Formula, Space group, System, Functional, Remark, Result
non-crystalline Hf-doped TiO2 (14 cation % Hf), -, -, ML-r2SCAN meta-GGA, a learned potential made the glass, static dielectric constant 30
La1 O8 Sr2 Tb3, No. 123, "strontium self-interstitial, under the most favorable growth conditions for the defect", ML-r2SCAN+rVV10 with HSE06 band edges, further charges may be stable, formation energy with Fermi level in mid gap -0.4 eV
Cd2 Mg2 Mn1 Se5, No. 12, -, ML-r2SCAN+rVV10, -, bulk modulus 60 GPa
cubic Na2Se (111)/rhombohedral TlErS2 (0001) interface, -, -, ML-r2SCAN+rVV10 with HSE06 band edges, 4f levels left out, valence offset (film less substrate) -0.8 eV
Ag2 Fe1 Ge1 S4, No. 121, "(001)-oriented surface, from the bulk band edges", ML-r2SCAN meta-GGA, -, ionization energy 4.8 eV
film of tetragonal WO3 (001) on fluorite ThO2 (110), -, -, ML-r2SCAN+rVV10, this method failed a lab check, work of separation 0.5 J/m²
non-crystalline silicon phosphorus aluminum oxide (Si0.53P0.25Al0.22O2.015), -, -, ML-r2SCAN with HSE06's shift, a learned potential made the glass; this method failed a lab check, predicted Tauc gap 7.3 eV
ScIr/InGaAs2 (110) metal-semiconductor junction, -, -, ML-r2SCAN meta-GGA, -, interface energy 0.4 J/m²